Machine-learning estimates for materials that may not exist (not first-principles results):

ML-r²SCAN run on Re1 Rh1 V4 (C2/m, #12) finished: formation energy from the elements = -0.36 eV atom⁻¹
ML-r2SCAN+rVV10 run on C2H3ScO5 (I-42m, #121) finished: effective mass of a hole (m*_h) = 4.4 m_0
ML-r²SCAN run on B4 Fe4 Ga1(1 1 2) surface (P-4m2, #115) finished: H adsorption energy (r2SCAN) = -0.47 eV
ML-r2SCAN+U run on Cs2 F6 Ge1(10-10) surface (P63mc, #186), from the bulk band edges finished: ionization potential = 8.00 eV
ML-r²SCAN run on a-HfO2 with a largely disordered PbRe overlayer (remark: a learned potential made the glass; this method failed a lab check) finished: effective work function of the metal on the dielectric = 4.16 eV
ML-r2SCAN+rVV10 run on Ba2ScCeS6 (P21/c) finished: m_e* = 15.5 m_0
ML-r2SCAN+rVV10 run on non-crystalline palladium-germanium-tellurium (7 at.% Pd, 5 at.% Ge and 88 at.% Te) (remark: a learned potential made the glass) finished: Young modulus = 21.0 GPa
an ML model of the study of adsorption in HSE06+D4 (starting from r2SCAN's structures) run on Li2 O9 Pt2 Ti2(0001) surface (P-3c1, #165) finished: HSE06-D4 adsorption energy of CO = -0.73 eV
ML-HSE run on Sr4SnAs4 (P-43n) finished: predicted energy gap = 1.53 eV
ML-r2SCAN+rVV10 with HSE06 band edges run on Pt2Si(112)/AlAs(110) stack, fit 3 (remark: this method failed a lab check) finished: n-SBH = 0.86 eV
ML-r2SCAN+U and HSE06 run on Ba4 Fe1 S8 W1 (C2/m, #12) finished: clamped-ion dielectric permittivity ε(∞) = 6.62
ML-GGA-PBEsol run on Sc8N5 (I-42m) finished: formation energy from the elements = -1.63 eV atom⁻¹
ML-r²SCAN run on scheelite LaNbO4(1 1 0) surface finished: ionization potential = 6.71 eV
ML-r2SCAN+U run on F1 O5 V1 W1 (P31m, #157) finished: formation energy from the elements = -2.32 eV atom⁻¹
ML-r2SCAN+rVV10 run on As(01-12)/ML BiOBr junction finished: ideal work of separation (unrelaxed) = 0.27 J m⁻²
ML-r²SCAN run on Be4B/GaP(001) finished: interfacial energy γ = 1.29 J m⁻²
an ML model of a dielectric-dependent hybrid + SOC run on β-In0.5Ga1.5O3/β-In0.25Ga1.75O3 on β-Ga2O3(001) (remark: this method failed a lab check) finished: conduction band offset (β-In0.25Ga1.75O3 relative to β-In0.5Ga1.5O3) = 0.17 eV
ML-r²SCAN run on amorphous SiO2/HfO2 with an oxide layer of 75% Na and 25% Ac (remark: a learned potential made the glass; this method failed a lab check; the HfO2 is largely crystalline) finished: threshold voltage shift ΔV_th = -1.414 V
ML-RPBE run on Al7 Ge1 Na1(2 0 1) surface (P4/nmm, #129) finished: RPBE adsorption energy of O = -1.59 eV
ML-r2SCAN+U run on Co1 O6 Pt1 Ru1 (P-31c, #163), T = 300 K finished: isotopically pure κ_ph = 9.4 W/(m K)
ML-DD-RSH-CAM run on LaCuS2 (P21/c), Pt on Cu's site (remark: further charges may be stable) finished: trap level E_t − E_v (+/0) = 1.41 eV
ML-r²SCAN run on F6 Fr2 Ga1 Li1 (P-3m1, #164) finished: effective mass of a hole (m*_h) = 17.1 m_0
ML-r²SCAN run on a-SiO2/a-HfO2 heterostructure with a ternary oxide interlayer of 75 cation% Ga and 25 cation% Ba (remark: a learned potential made the glass; this method failed a lab check; the HfO2 is largely crystalline) finished: threshold voltage shift ΔV_th = -0.409 V
ML-r2SCAN+rVV10 with HSE06 band edges run on interface between K(110) and BeAl2O4(100) finished: n-SBH = 3.82 eV